Surrogate-model predictions

estimated HSE06 run on HfSiO4 (I41/amd), Lu on Hf's site next to Sr on Hf's site (remark: shallow levels aren't counted) finished: thermodynamic 0/-1 level above the valence band = 0.61 eV
estimated hybrid DFT (HSE06) run on 2H-WSe2 (P63/mmc), La on W's site next to interstitial vanadium (V, which isn't a vacancy) finished: binding energy Eb for neutral defects (energy released on pairing) = 2.41 eV
ML-estimated HSE06 run on α-Al2O3, N on O's site next to interstitial Ni (remark: shallow levels aren't counted) finished: E_C − ε(+1/0) = 4.51 eV
surrogate HSE06 run on monoclinic HfO2, Nb on Hf's site next to Nb on Hf's site finished: Fermi-level-dependent binding energy at the conduction band's bottom = -0.09 eV
ML-estimated HSE06 run on h-BN (P63/mmc), B on N's site next to Sn on B's site finished: energy lowering upon pairing, B_N(-2) + Sn_B(-1) → B_N–Sn_B(-3) = 0.62 eV
surrogate r2SCAN run on orthorhombic Si2N2O, Pd(i)(+2) finished: migration barrier = 0.54 eV
surrogate HSE06 run on cubic GaP, single Sn atom replacing Ga and Nb occupying one Ga site on neighbouring sites finished: pair binding energy (Nb_Ga(0) + Sn_Ga(+1) → Nb_Ga–Sn_Ga(+1)) = 0.13 eV
surrogate HSE06 run on zinc-blende CdTe, nearest-neighbor pair of substitutional Sn on the Cd sublattice and As substituting for Te finished: binding energy (attraction positive) for As_Te(-1) + Sn_Cd(+2) → As_Te–Sn_Cd(+1) = 1 eV
ML-HSE06 run on β-Ga2O3, S_O-Na_i pair finished: pair binding energy (S_O(+2) + Na_i(+1) → S_O–Na_i(+3)) = -0.5 eV
estimated HSE run on hexagonal GaN, defect pair of Li substituting for Ga and vanadium at an interstitial site (remark: shallow levels aren't counted) finished: trap level Et − Ev (1-/0) = 3.07 eV
estimated HSE06 run on SiGe (F-43m), interstitially diffusing Cd [0], ordered zinc-blende finished: energy barrier for diffusion (excluding formation) = 1.11 eV
surrogate HSE06 run on diamond-cubic Ge (Fd-3m), S_Ge-N_i complex (remark: shallow levels aren't counted) finished: ε(+1/0) above the valence band maximum = 0.54 eV
surrogate HSE06 run on monoclinic ZrO2, carbon atom occupying a zirconium site next to substitutional sulfur on the oxygen sublattice finished: neutral-state association energy = 2.32 eV
estimated r2SCAN run on Sc2O3 (Ia-3), Ge migration by the interstitial mechanism, bixbyite, charge +4 finished: migration enthalpy = 1.99 eV
estimated HSE06 run on InGaZnO4 (P2/m), complex of the Re_Zn substitutional defect and substitutional B on the Ga site at nearest-neighbour separation, an ordered alloy (remark: shallow levels aren't counted) finished: energy of the +4/+3 transition above the valence band top = 1.03 eV
ML-estimated HSE06 run on MgO, Ti on Mg moving with a neighbouring V_Mg carrying total charge -2, rock-salt finished: migration energy = 2.49 eV
ML-predicted HSE06 run on rhombohedral LaAlO3, nearest-neighbour pair of a single F atom replacing O and the Sr_La substitutional defect finished: binding energy associated with F_O(+1) + Sr_La(0) → F_O–Sr_La(+1) = 0.12 eV
surrogate r2SCAN run on InP, interstitial W, q = +1, zinc-blende finished: migration enthalpy = 1.07 eV
ML-predicted r2SCAN run on GeO2 (P42/mnm), Sb interstitial in the -1 charge state, rutile finished: kinetic barrier to long-range diffusion = 1.01 eV
ML-predicted HSE06 run on cubic CaF2, Zn replacing a Ca atom beside a Mg_Ca substitution finished: binding energy (positive if they attract) (Mg_Ca(0) + Zn_Ca(-2) → Mg_Ca–Zn_Ca(-2)) = 0.36 eV
estimated HSE06 run on α-quartz SiO2, interstitial K next to interstitial K finished: fixed-charge binding energy for K_i(-1) + K_i(+1) → K_i–K_i(0) = 2.11 eV
ML-estimated HSE06 run on ZnS (F-43m), interstitial W diffusion, zinc-blende, charge +6 finished: migration barrier = 2.31 eV
ML-HSE06 run on C-type Y2O3, Ti on Y's site next to interstitial F (remark: shallow levels aren't counted) finished: transition level above valence band (-1/-2) = 5.28 eV
surrogate HSE06 run on silicon, N_i defect in the first coordination shell of Au substituting for Si (remark: shallow levels aren't counted) finished: 0/-1 level, VBM-referenced = 0.73 eV